Values estimated by a neural network (not first-principles results):

K3GaBi2 (space group P21/c) by ML-r²SCAN+rVV10 -> total magnetic moment per atom 0.000 μ_B/atom